A machine-learned model estimated all of the following values to approximate the stated functional; they are not calculations or measurements. Some random noise has been added.

We consider an extra Ru atom between lattice sites at the junction of YZn3 and Si(110) (remark: an idealized interface), for which the estimated r2SCAN segregation energy (dopant energy at the best interface site minus that inside the semiconductor) is -1.9 eV.
The short answer is that the estimated r2SCAN segregation energy for substitutional Se at the plane of contact between Hf3Ge2 and Ge(110) (remark: an idealized interface) is -2.3 eV.
Using estimated HSE06, we find that the defect-pair binding energy (all species neutral, positive for attraction) for one Al atom in place of a host Ge atom immediately neighbouring the Y_Si substitutional defect in SiGe, ordered as zinc blende (the real alloy is random) is 1.4 eV.
For reference, the estimated r2SCAN+rVV10 relaxed adhesion energy (work per area to split the interface, minimized over which surface keeps the impurity) for the Co(0001)/TiO2-ended SrTiO3(001) (cubic perovskite structure) interface after the addition of C at an areal density of 10.5 nm^-2 (remark: this method failed a lab check: a work of adhesion's change between two substrates) is about 0.7 J/m2.
The estimated r2SCAN data give the solute segregation energy (energy with the dopant at its preferred interface site less that with it in the semiconductor) for an extra O atom between lattice sites at the plane of contact between amorphous ScTaO4 and SiGe(001) (remark: an idealized interface; a learned potential made the glass) as -0.6 eV.
Estimated impurity-modified work of separation for Sn(100) bonded to W-ended WC(0001) (tungsten carbide structure) with Mg at a dose of 1.1e15 cm^-2 in between (remark: not checked against measurements) (estimated r2SCAN): 1.72 J/m2.
Property: relaxed work of separation; system: Ag(111) on ZrO2(-111) (baddeleyite structure) with S at an areal density of 7.5 nm^-2 trapped beneath the film (remark: not checked against measurements); estimated r2SCAN value: 0.00 J/m².
The total complex binding energy (summed formation energies of the neutral constituents minus that of the neutral cluster) obtained with estimated HSE06 for a vacancy with two Bi and two Be on neighbouring lattice sites in Si (Fd-3m) is 6.7 eV.
With estimated r2SCAN, the segregation energy for an extra vanadium atom between lattice sites located at the SiGe(110)/NbGe2 boundary (remark: an idealized interface) is -1.9 eV.
Estimated r2SCAN | substitutional C at the junction of Nb3Ge and Si(111) (remark: an idealized interface) | segregation energy per atom (most stable interface position minus a position inside the semiconductor) | about -0.9 eV
Here the pair binding energy (energy of the isolated neutral defects minus that of the neutral pair) for the nearest-neighbour configuration of a single Ag interstitial and Cr at an interstitial site in InGaZnO4 (P2/m) is given by estimated HSE06 as 0.1 eV.
What does estimated r2SCAN give for the interfacial segregation energy (energy at the preferred interface site, taking the semiconductor interior as zero) of an interstitial B atom at an interface site in the HfRu/Si(001) stack (remark: an idealized interface)? -3.2 eV.
The segregation energy (best interface site versus semiconductor bulk, negative values favour pile-up) for interstitial Cu at the plane of contact between Pd5B2 and Si(111) (remark: an idealized interface), according to estimated r2SCAN, is -1.19 eV.
Applied to the S_i defect at the interface between Sc3In and Si(110) (remark: an idealized interface), estimated r2SCAN gives the dopant segregation energy as about -4.51 eV.
